# Estimates from a network trained on simulations for possibly hypothetical materials (not first-principles results)

Compound	Space group	System	Functional	Result
LiMg3Zn	Cmcm	-	ML-DFT (r2SCAN)	electrical resistivity at 300 K 7.2 micro-ohm cm
Li6Ba2Mg	C2/m	(20-1) surface	ML-r²SCAN+rVV10	surface energy 0.46 J m-2